Calculated results with some random noise added

c-BN, C on N's site by approximate HSE06 => energy of the 0/-1 transition below the conduction band bottom 4.44 eV
2H-MoS2 [P63/mmc], nearest-neighbor pair of a missing S atom and Se substituting for S by approximate HSE06 (remark: Se_S–v_S(-1) has its parts in two layers; at or just beyond a band edge in HSE06) => -1/-2 thermodynamic level below the CBM 0.12 eV
2H-WS2, vacant W site paired with a H interstitial by approximate HSE06 => ε(0/-1) measured down from the conduction band edge 0.9 eV
4H-SiC, O_i interstitial beside O substituting for C by approximate HSE06 => transition level below conduction band (+2/0) 2.48 eV
bixbyite In2O3 [Ia-3], vacancy of In next to interstitial H by approximate HSE06 (remark: the host may rearrange around v_In–H_i(+1)) => +1/-2 transition level relative to the CBM (downward) 1.49 eV
sapphire (Al2O3), Ga_Al-Si_Al complex by approximate HSE06 => depth of the +1/-1 level below the CBM 0.92 eV
low quartz (SiO2), nearest-neighbour pair of an extra O atom between lattice sites and a single P atom replacing Si by approximate HSE06 => CBM-referenced depth of ε(0/-1) 3.83 eV
zinc-blende InP, Si_In-V_In complex by approximate HSE06 (remark: Si_In–v_In can rearrange into a lower defect) => -1/-2 thermodynamic level below the CBM 0.48 eV
litharge-type SnO, Y on Sn's site next to interstitial H by approximate HSE06 (remark: at or just beyond a band edge in HSE06) => transition level below conduction band (+2/0) 0.97 eV
tetragonal rutile SnO2, Zn on the Sn site by approximate HSE06 => 0/-1 transition level relative to the CBM (downward) 2.1 eV
zircon, ZrSiO4, nearest-neighbor pair of Y on the Zr site and an Al atom occupying a Si site by approximate HSE06 => CBM-referenced depth of ε(0/-1) 5.93 eV
Hf0.5Zr0.5O2 in hafnia's polar orthorhombic form, with Hf and Zr in alternate (001) planes, C_O substitutional defect next to a single Ti atom replacing Hf by approximate HSE06 (remark: the host may rearrange around C_O–Ti_Hf(+4)) => transition level below conduction band (+4/+2) 2.65 eV
anatase (TiO2), vacant Ti site beside a missing O atom by approximate HSE06 (remark: the host may rearrange around v_O–v_Ti(+1)) => depth of the +1/-2 level below the CBM 2.09 eV
MgO [Fm-3m], 1NN complex of N at a site normally held by O with one B atom in place of a host Mg atom by approximate HSE06 (remark: B_Mg–N_O(+4) has rearranged away from the named sites; B_Mg–N_O(+4) may not be converged) => E_C − ε(+4/0) 5.17 eV
A-La2O3, O vacancy beside Y at a La site by approximate HSE06 => depth of the +1/0 level below the CBM 0.8 eV
diamond (C), S at a C site beside O substituting for C by approximate HSE06 (remark: O_C–S_C(0) has rearranged away from the named sites) => depth of the +1/0 level below the CBM 3.05 eV
diamond-cubic Ge, missing germanium atom paired with an extra, interstitial oxygen atom by approximate HSE06 => -1/-2 thermodynamic level below the CBM -0.03 eV
wurtzite BeO, H at an interstitial site and the H interstitial on neighbouring sites by approximate HSE06 => transition level below conduction band (+2/0) 5.62 eV
β-Ga2O3, Be at a Ga site next to Ti at a Ga site by approximate HSE06 (remark: the host may rearrange around Be_Ga–Ti_Ga(+2)) => transition level below conduction band (+2/+1) 3.79 eV
orthorhombic Si2N2O, vacancy of O next to a vacancy of Si by approximate HSE06 (remark: v_O–v_Si(-3) may not be converged; v_O–v_Si(-4) may not be converged) => depth of the -3/-4 level below the CBM 0.94 eV
zinc-blende GaAs [F-43m], Be on the Ga sublattice next to As substituting for Ga by approximate HSE06 => depth of the 0/-1 level below the CBM 0.54 eV
wurtzite AlN [P63mc], Ca_Al substitutional defect directly beside a single S atom replacing N by approximate HSE06 => ε(+1/0) measured down from the conduction band edge 4.3 eV